Estimates for ideal, clean interfaces

| compound | method | remark | interfacial work of separation [J/m²] |
|---|---|---|---|
| LiRhO₂ (10-14) (R-3m) covered by CuAl (11-2) (C2/m) | surrogate r2SCAN+rVV10 | this method failed a lab check: work of separation | 2.51 |
| Bi(0001) on Y2SiO5(001) (X2 oxyorthosilicate structure) | surrogate r2SCAN+rVV10 | this method failed a lab check: a work of adhesion's change between two substrates | 0.43 |
| CaGeN₂ (001) (I-42d) covered by Sr (0001) (P6₃/mmc) | surrogate r2SCAN+rVV10 | this method failed a lab check: work of separation | 1.89 |
| Pnnm Pd2B(010) on Pbcn FeAl3Si2(100) | surrogate r2SCAN+rVV10 | - | 3.07 |
| R-3m LiPb(01-12) on Pnma Pt2Ge3(100) | surrogate r2SCAN+rVV10 | - | 1.72 |
| P4/mbm Nb3Si2(110) on Pnma Bi2S3(100) | surrogate r2SCAN+rVV10 | this method failed a lab check: work of separation | 2.41 |
| Pm-3m RuAl(110) on Cmce Ga(111) | surrogate r2SCAN+rVV10 | - | 3.36 |
| K₂MgH₄ (001) (I4/mmm) covered by Pb₂ZrTiO₆ (110) (I4mm) [perovskite (100)] | surrogate r2SCAN+rVV10 | - | 1.55 |
| MnS (100) (Fm-3m) covered by LiPb (11-20) (R-3m) | surrogate r2SCAN+rVV10 | this method failed a lab check: work of separation | 0.79 |
| AgYTe₂ (001) (P-42₁m) covered by CaTe (100) (Fm-3m) | surrogate r2SCAN+rVV10 | - | 0.34 |
| Fm-3m Rh(110) on Pcca BiGaO3(001) | surrogate r2SCAN+rVV10 | this method failed a lab check: work of separation | 1.35 |
| InGaAs₂ (100) (P-4m2) [zincblende (110)] covered by Mo₂N (001) (I4₁/amd) | surrogate r2SCAN+rVV10 | this method failed a lab check: work of separation | 1.77 |